Rough figures, taken from calculations and perturbed at random

Task: estimate the approximate HSE result for a substitutional N impurity at the O site next to the Al vacancy in sapphire (Al2O3) (remark: N_O–v_Al(-4) may not be converged; N_O–v_Al can rearrange into a lower defect; v_Al can rearrange into a lower defect).
Answer: binding energy (positive if they attract) (Fermi level at the conduction band's bottom) -1.13 eV

Task: estimate the approximate HSE result for Se on a lattice site next to a Si self-interstitial in diamond cubic Si in #227 (remark: Se_Si–Si_i(0) has rearranged away from the named sites).
Answer: binding energy (positive if they attract) (Fermi level at mid-gap) 3.09 eV

Task: estimate the approximate HSE result for a substitutional P impurity at the N site next to an interstitial F atom in wurtzite GaN (remark: F_i can rearrange into a lower defect).
Answer: binding energy (positive if they attract) (Fermi level at mid-gap) -0.25 eV

Q: What does approximate HSE give for a substitutional Al impurity at the Y site next to a substitutional Si impurity at the Y site in bixbyite Y2O3?
A: The binding energy (positive if they attract) (Fermi level at mid-gap) is 0.53 eV.

Task: estimate the approximate HSE result for an interstitial H atom next to an interstitial H atom in rutile GeO2 in #136.
Answer: binding energy (positive if they attract) (Fermi level at the valence band's top) -0.56 eV

Task: estimate the approximate HSE result for a substitutional Al impurity at the Zn site next to a substitutional Mg impurity at the Zn site in InGaZnO4 in #10 (ordered alloy).
Answer: binding energy (positive if they attract) (Fermi level at the conduction band's bottom) 0.04 eV

Q: What does approximate HSE give for a substitutional C impurity at the O site next to a substitutional W impurity at the In site in c-In2O3 (remark: C_O(+6) may not be converged; a level of C_O–W_In may be missing)?
A: The binding energy (positive if they attract) (Fermi level at mid-gap) is -3.33 eV.